Estimates for ideal, clean interfaces

C2/m Ti8Se3(001) on Fm-3m Fe3Si(110) by estimated r2SCAN+rVV10 → work of separation W_sep 3.15 J/m^2
rutile RuO2(100) on top of tetragonal MgF2(110) by estimated r2SCAN+rVV10 (remark: this method failed a lab check: work of separation) → work of separation W_sep 0.69 J/m^2
cubic LaPd3(100) on top of cubic YPt3(100) by estimated r2SCAN+rVV10 → work of separation W_sep 4.26 J/m^2
orthorhombic Ta5B6(010) on top of cubic MgTe2(100) by estimated r2SCAN+rVV10 (remark: this method failed a lab check: work of separation) → work of separation W_sep 1.34 J/m^2
hexagonal GaN(10-10) on top of rosiaite-type PbSb2O6(11-20) by estimated r2SCAN+rVV10 → work of separation W_sep 2.1 J/m^2
fluorite-type NiSi2(110) on top of sulvanite-type Cu3VSe4(100) by estimated r2SCAN+rVV10 (remark: this method failed a lab check: work of separation) → work of separation W_sep 0.87 J/m^2
cubic NbO(100) on top of tetragonal TiSb2(110) by estimated r2SCAN+rVV10 → work of separation W_sep 2.4 J/m^2
α-CdP2(110) on top of cubic CeO2(110) by estimated r2SCAN+rVV10 → work of separation W_sep 0.9 J/m^2